Crystal, Symmetry, Case, Theory, Polycrystalline lattice thermal conductivity (100 nm grain size) [W/m-K]
LiY₃Ta₄Sn₇Os₇Ru₆, "P1, no. 1", T = 300 K, ML-r2SCAN, 4.7
Sr2FeNbO6, Fm-3m, at 300 K, ML-r2SCAN+U, 3.79
BCrSnO₆, "P4₂nm, no. 102", T = 300 K, ML-r2SCAN+U, 5.6
CoHPO₃·H₂O, "P1, no. 1", T = 300 K, ML-r2SCAN+U, 2.27